Y2AlN in P6_3/mmc by ML-DFT (r2SCAN) => mean linear thermal expansion at 300 K 10.2 ppm/K